amorphous Hf66Pt27Ba7 oxide by ML-r2SCAN+rVV10 (remark: a learned potential made the glass) => mean coordination of the cations 6.1
BeSiAsP (space group I212121) by ML-DFT (r2SCAN) => elastic constant (C66) 83 GPa
Y4Mg3Al12Co10Bi6 (space group Im-3m) by ML-DFT (r2SCAN) => formation energy with spin-orbit coupling -0.3 eV/atom
Ca3Al4F18 (space group I-43m) by ML-DFT (r2SCAN) => cohesive energy 5.4 eV/atom